Al35BN36 (P3m1), temperature: 300 by ML-r²SCAN => mean lattice thermal conductivity with one isotope of each element at 300 K by the Boltzmann equation in r2SCAN 125 W/(m K)
Sr2TeS (P3m1), temperature: 300 by ML-r2SCAN+D4 => mean lattice thermal conductivity with one isotope of each element at 300 K by the Boltzmann equation in r2SCAN 3.4 W/(m K)
MgInGaF6 (P312), at 300 K by ML-r²SCAN => isotopically pure lattice thermal conductivity 1.22 W/(m K)
NaSbTe2 (C2) by ML-r2SCAN+rVV10 => mean lattice thermal conductivity with one isotope of each element at 300 K by the Boltzmann equation in r2SCAN 0.82 W/(m K)
C8H18N2O4 (P-1), at a temperature of 300 K by ML-r²SCAN => isotopically pure lattice thermal conductivity 2.09 W/(m K)
FeAs2S6 (Imm2), at a temperature of 300 K by ML-r2SCAN+rVV10 => isotopically pure lattice thermal conductivity 5.9 W/(m K)
LiMnO5As (P-1), at a temperature of 300 K by ML-r2SCAN+U => isotopically pure lattice thermal conductivity 6.5 W/(m K)
C14H17NO2S3 (P-1) by ML-r²SCAN => mean lattice thermal conductivity with one isotope of each element at 300 K by the Boltzmann equation in r2SCAN 1.32 W/(m K)
BaCs3O3 (P2_1/c), at a temperature of 300 K by ML-r²SCAN => isotopically pure lattice thermal conductivity 0.60 W/(m K)
ScGdGe2O7 (C2), at a temperature of 300 K by ML-r²SCAN => isotopically pure lattice thermal conductivity 3.8 W/(m K)
Ga2CdSiP4 (I-42m), temperature: 300 by ML-r²SCAN => mean lattice thermal conductivity with one isotope of each element at 300 K by the Boltzmann equation in r2SCAN 23.7 W/(m K)
Y2O5Te (P2_1/c), at a temperature of 300 K by ML-r²SCAN => isotopically pure lattice thermal conductivity 2.73 W/(m K)